Neural-network predictions for known or invented materials.

Within ML-r2SCAN meta-GGA, the (010) surface of CuHf2O5 in P21/c (from the bulk band edges) is found to have a VBM depth below vacuum of 6.52 eV.
Within ML-HSE06 hybrid DFT, the (011) facet of AcLaO8P2 in Pbcm (from the bulk band edges) is found to have a VBM depth below vacuum of 7.09 eV.
Within ML-HSE06 hybrid DFT, the (101) facet of EuKO12P4 in P2_1 (from the bulk band edges) is found to have a VBM depth below vacuum of 9.19 eV.
Within ML-HSE06 hybrid DFT, the (13-1) facet of Al3AsS3 in Cm (from the bulk band edges) is found to have a VBM depth below vacuum of 6.36 eV.
Within ML-HSE06 hybrid DFT, the (010) facet of CaHfMnO4 in Pmc2_1 (from the bulk band edges) is found to have a VBM depth below vacuum of 5.55 eV.
The (001) surface of As2S2O9 in C2 (from the bulk band edges) was studied in ML-HSE06 hybrid DFT, where its VBM depth below vacuum equals 8.47 eV.
The (010) surface of Cr3Ti2WO16 in P-1 (from the bulk band edges) was studied in ML-HSE06 hybrid DFT, where its VBM depth below vacuum equals 9.46 eV.
The (011) facet of Gd2O11Te3Ti in P2_1/c (from the bulk band edges) was studied in ML-HSE06 hybrid DFT, where its VBM depth below vacuum equals 6.99 eV.
The (013) surface of BaTa2O6 in Imma (from the bulk band edges) was studied in ML-HSE06 hybrid DFT, where its VBM depth below vacuum equals 7.25 eV.
The (110) surface of V2O5 in Pmmn (from the bulk band edges) was studied in ML-r2SCAN meta-GGA, where its VBM depth below vacuum equals 8.27 eV.
The (001) surface of Zn3W2O9 in P21/m (from the bulk band edges) was studied in ML-HSE06 hybrid DFT, where its VBM depth below vacuum equals 8.40 eV.
The (11-1) facet of C6H12N2O8S2 in P-1 (from the bulk band edges) was studied in ML-r²SCAN+rVV10, where its VBM depth below vacuum equals 6.98 eV.
Within ML-r²SCAN+rVV10, the (001) facet of AuI2K3 in Immm (from the bulk band edges) is found to have a VBM depth below vacuum of 5.15 eV.
Within ML-r2SCAN meta-GGA, the (01-15) facet of Li2MgNi3O8 in R-3m (from the bulk band edges) is found to have a VBM depth below vacuum of 6.44 eV.
Within ML-HSE06 hybrid DFT, the (110) facet of O4Sc2Zn in C2/c (from the bulk band edges) is found to have a VBM depth below vacuum of 6.80 eV.
The (001) facet of Br4CsFe in Pnma (from the bulk band edges) was studied in ML-r²SCAN+U+rVV10, where its VBM depth below vacuum equals 7.16 eV.
Within ML-r²SCAN+rVV10, the (11-1) facet of Rb2S3Sn in C2/m (from the bulk band edges) is found to have a VBM depth below vacuum of 4.91 eV.
The (21-34) facet of Nb3O6Zr in R-3 (from the bulk band edges) was studied in ML-r2SCAN meta-GGA, where its VBM depth below vacuum equals 3.79 eV.
Within ML-r2SCAN meta-GGA, the (110) facet of wurtz-stannite Ag2CdGeSe4 (from the bulk band edges) is found to have a VBM depth below vacuum of 5.34 eV.
The (0001) facet of CuKTe in P6_3/mmc (from the bulk band edges) was studied in ML-r2SCAN meta-GGA, where its VBM depth below vacuum equals 1.72 eV.
The (101) surface of MgZnO2 in I-42d (from the bulk band edges) was studied in ML-r2SCAN meta-GGA, where its VBM depth below vacuum equals 6.04 eV.
Within ML-HSE06 hybrid DFT, the (10-10) facet of As2K2O6Sn in P-3m1 (from the bulk band edges) is found to have a VBM depth below vacuum of 6.10 eV.
The (100) facet of Fe4MnMo4O20 in P2_1/c (from the bulk band edges) was studied in ML-HSE06 hybrid DFT, where its VBM depth below vacuum equals 9.20 eV.
Within ML-r2SCAN meta-GGA, the (101) facet of CuLaS3Sn in Pnma (from the bulk band edges) is found to have a VBM depth below vacuum of 5.04 eV.
The (001) surface of Sr2SnO4 in P21/c (from the bulk band edges) was studied in ML-r2SCAN meta-GGA, where its VBM depth below vacuum equals 4.67 eV.
Within ML-r2SCAN meta-GGA, the (111) facet of CuF2 in Fm-3m (from the bulk band edges) is found to have a VBM depth below vacuum of 7.53 eV.
The (10-10) facet of Ca5HP3 in P6_3/mcm (from the bulk band edges) was studied in ML-r2SCAN meta-GGA, where its VBM depth below vacuum equals 4.14 eV.
Within ML-r2SCAN meta-GGA, the (100) facet of As3Mg2PSn2 in C2 (from the bulk band edges) is found to have a VBM depth below vacuum of 5.46 eV.
Within ML-r2SCAN meta-GGA, the (110) facet of F8Rb3Te in I-42m (from the bulk band edges) is found to have a VBM depth below vacuum of 5.44 eV.
The (110) facet of GaInSb2 in I-42d (from the bulk band edges) was studied in ML-r²SCAN+rVV10, where its VBM depth below vacuum equals 4.67 eV.
Within ML-r²SCAN+rVV10, the (010) facet of K2S3 in Cmc2_1 (from the bulk band edges) is found to have a VBM depth below vacuum of 3.96 eV.
Within ML-r2SCAN meta-GGA, the (001) surface of TiWO5 in P212121 (from the bulk band edges) is found to have a VBM depth below vacuum of 8.76 eV.